Surrogate-model predictions

formula, functional, remark, work of separation [J/m2]
Ti3Se4 (10-10)/RbDyS2 (0001) junction, ML-estimated r²SCAN+rVV10, this method failed a lab check: work of separation, 0.7
ruthenium dioxide (110)/ScNiBi (110) junction, ML-estimated r²SCAN+rVV10, this method failed a lab check: work of separation, 2.6
Pm-3m YPd3(111) on Fm-3m HoAs(100), ML-estimated r²SCAN+rVV10, -, 2
interface between copper (111) and monazite-type lanthanum phosphate (001), ML-estimated r²SCAN+rVV10, this method failed a lab check: a work of adhesion's change between two substrates, 0.7
Fm-3m Co2FeAl(100) on Im-3m Fe(110), ML-estimated r²SCAN+rVV10, -, 4.5
tantalum diboride (0001)/palladium monosilicide (101) junction, ML-estimated r²SCAN+rVV10, -, 4
P4/mmm FePd(101) on P-4m2 HgCdTe2(001) [zincblende (100)], ML-estimated r²SCAN+rVV10, this method failed a lab check: work of separation, 1.3
P63/mmc Ti3SiC2(0001) on P4/mbm V3B2(110), ML-estimated r²SCAN+rVV10, -, 5.4
TiRu (100)/pentatungsten trisilicide (100) junction, ML-estimated r²SCAN+rVV10, -, 3.7
holmium arsenide (100)/copper indium telluride (001) junction, ML-estimated r²SCAN+rVV10, this method failed a lab check: work of separation, 0.6
cubic zinc sulfide (110)/SrZnF4 (001) junction, ML-estimated r²SCAN+rVV10, -, 0.6
LiGa (110)/PdGa (110) junction, ML-estimated r²SCAN+rVV10, -, 2.1